Source of all values: a machine-learned model estimating the named method's output, not calculations or measurements. Some random noise has been added.

Surrogate r2SCAN predicts the segregation energy per dopant atom for an interface between WSi$_{2}$ (MoSi2 type) and Ge(001) containing F at an interstitial site (remark: an idealized interface) to be about -1.4 eV.
In the case of a substitutional F impurity at the Se site next to a substitutional Be impurity at the W site in 2H-WSe₂ (P6₃/mmc, #194), the association energy (energy released on pairing) for neutral defects from surrogate HSE06 is 2.3 eV.
Q: What is the surrogate r2SCAN segregation energy per dopant atom for one Mo atom in an interstitial position at the interface of Si(110) with an overlayer of FeCo$_{2}$Si (Heusler type) (remark: an idealized interface)? A: about -2.5 eV.
In surrogate r2SCAN, the film-substrate work of separation (including relaxation, with the impurity remaining on the surface where it is more stable) associated with the Ta(110)/Ta$_{2}$O$_{5}$(100) junction incorporating a sheet density of 7.5e14 Mn atoms per cm² (remark: not checked against measurements) is 2.1 J/m2.
Using surrogate r2SCAN, we find that the segregation energy (dopant energy at the best interface site minus that inside the semiconductor) for a substitutional Al atom at the buried interface of La-covered Ge(001) (remark: an idealized interface) is -0.71 eV.
Surrogate r2SCAN puts the best-site segregation energy (interface minus semiconductor interior) for Ga substituting for Ge at the La (fcc)/Ge(001) interface (remark: an idealized interface) at -0.43 eV.
Within surrogate r2SCAN+rVV10, the work of adhesion (energy per area to part the interface into relaxed surfaces, leaving the impurity where the energy is lower) for RuAl(110)/Re-ended ReB$_{2}$(0001) with 2/3 ML of Al between film and substrate (remark: this method has passed no lab check, and failed one on pairs that react) comes to about 3.9 J/m2.
If surrogate HSE06 is used for a defect pair of a phosphorus atom occupying a sulfur lattice site and a titanium atom occupying a molybdenum lattice site in 2H-molybdenum(IV) sulfide, the resulting complex binding energy (neutral defects, positive = bound) is 0.2 eV.
In the surrogate HSE06 description of the (Bi_O + Cr_i) complex in A-lanthanum(III) oxide, the E_b (positive if bound) for neutral defects is 3.72 eV.
Surrogate r2SCAN relaxed work of separation (impurity left on the energetically preferred surface) for NiAl(110) on WB(112) with 1.1e15 F atoms per square centimetre trapped beneath the film (remark: not checked against measurements): about 0.6 J/m2.
Evaluating the dopant segregation energy for an interstitial Ru atom at an interface site in the Nb$_{3}$Au$_{2}$/SiGe(110) stack (remark: an idealized interface) with surrogate r2SCAN gives about -2.3 eV.
Going by surrogate HSE06, the total neutral-cluster binding energy for the vacancy-centred Se3V cluster in diamond-cubic Ge (Fd-3m) should be about 6.6 eV.
With surrogate HSE06, the binding energy (positive if they attract) (between neutral defects) for the Li_i–V_Ga pair in GaP is 3.1 eV.
In surrogate r2SCAN, the segregation energy associated with P on a host lattice site at the Y$_{5}$Ge$_{3}$/Si(111) interface (remark: an idealized interface) is -1.8 eV.
The E_bind (neutral defects, isolated defects minus complex) that surrogate HSE06 assigns to the Br-La pair (Br_Si–La_Si) in Si is 3.42 eV.
